Surrogate-model predictions

Q: What does estimated HSE06 give for C on O's site next to interstitial Be in bixbyite Y2O3?
A: The pair binding energy at total charge -2 is 0.7 eV.

Q: What does estimated HSE06 give for Li on Al's site next to Li on Al's site in α-Al2O3?
A: The binding energy of the 0 complex is 1.42 eV.

Task: estimate the surrogate HSE06 result for substitutional beryllium on the carbon sublattice paired with nitrogen in place of one carbon atom in 3C-SiC (F-43m).
Answer: binding energy, neutral complex from neutral partners 2.16 eV

Q: What does estimated HSE06 give for a complex of Lu in place of one Be atom and a Cl atom at an interstitial site in wurtzite BeO?
A: The binding energy with pair and constituents neutral is 4.44 eV.

Task: estimate the ML-estimated HSE06 result for interstitial N paired with the Be interstitial at nearest-neighbour distance in β-Ga2O3.
Answer: equilibrium binding energy at mid-gap 0.97 eV

Q: What does estimated HSE06 give for Nb on the Al sublattice with substitutional Sr on the Al site as its nearest neighbour in rhombohedral LaAlO3?
A: The stabilization energy of the pair in Nb_Al(+2) + Sr_Al(+1) → Nb_Al–Sr_Al(+3) is 0.02 eV.

Q: What does ML-predicted HSE06 give for the In_Hf-Co_i complex in monoclinic HfO2?
A: The binding energy (positive if they attract) (In_Hf(-1) + Co_i(+2) → In_Hf–Co_i(+1)) is 0.78 eV.

Task: estimate the ML-predicted HSE06 result for the Fe_Ge-H_i complex in quartz-type GeO2.
Answer: energy lowering upon pairing, Fe_Ge(+1) + H_i(+1) → Fe_Ge–H_i(+2) -0.51 eV

Q: What does ML-estimated HSE06 give for interstitial Fe next to interstitial Mn in zinc-blende GaAs (F-43m)?
A: The binding energy with pair and constituents neutral is 0.4 eV.

Task: estimate the surrogate HSE06 result for the nearest-neighbour configuration of the Cu_i defect and the Al_In substitutional defect in bixbyite In2O3.
Answer: binding energy, neutral complex from neutral partners 0.42 eV

Task: estimate the estimated HSE06 result for Cl on the N sublattice immediately neighbouring Si at a site normally held by B in bulk hexagonal BN.
Answer: Fermi-level-dependent binding energy at the conduction band's bottom 1.34 eV

Q: What does surrogate HSE06 give for a complex of Sr at an Al site and interstitial K in wurtzite AlN?
A: The binding energy with pair and constituents neutral is 5.24 eV.

Q: What does ML-estimated HSE06 give for an extra, interstitial Cl atom beside Bi on the Si site in silicon?
A: The binding energy (positive if they attract) (Bi_Si(0) + Cl_i(0) → Bi_Si–Cl_i(0)) is 0.58 eV.

Task: estimate the surrogate HSE06 result for Lu on the Zr sublattice directly beside substitutional Ga on the Zr site in monoclinic ZrO2.
Answer: neutral-state association energy 1.42 eV

Task: estimate the surrogate HSE06 result for an extra, interstitial K atom beside a Cu atom at an interstitial site in wurtzite GaN.
Answer: charge-neutral pair binding energy 1.01 eV

Task: estimate the estimated HSE06 result for the Mg-on-Zn substitution next to the Hf-on-Zn substitution in InGaZnO4 (P2/m) (an ordered alloy).
Answer: binding energy of the +2 complex 0.08 eV